Rough figures, taken from calculations and perturbed at random

monoclinic HfO2, Ba occupying one Hf site immediately neighbouring one W atom in place of a host Hf atom by approximate HSE06 -> energy lowering upon pairing, Ba_Hf(-2) + W_Hf(+1) → Ba_Hf–W_Hf(-1) 1.31 eV